Estimates, from a fitted model

Columns: ML-estimated band gap [eV]; ML-estimated Young's modulus [GPa]
OPSbSr$_4$ 1.5 77
RhBr5 1.3 18.7
Cu$_3$NbS$_{3.31}$Se$_{0.69}$ 2.4 66
Ag$_2$MnSe$_6$Sn$_2$ 1.0 41.9
CoSe$_3$Tl 0.79 46.4
Fe$_2$O$_{24}$Rb$_3$Te$_6$Y$_5$ 2.5 73
CoTe$_9$ 0.61 41.3
GaLiO$_5$S 6.5 102
Br$_{10}$H$_{30}$N$_{10}$PdRe$_2$ 2.0 19.3
Al1.2Ga0.8O3 6.7 332
Li$_2$S$_2$SeSn 2.7 36.5
BaNa$_2$Sn 0.43 31.1
CeHoS$_3$ (No. 62) 1.3 91
LiAl$_{0.1}$In$_{1.9}$CuSe$_4$ 1.5 49.0
BeP4 1.0 137
CoLi$_2$O$_{12}$V$_4$ 1.7 83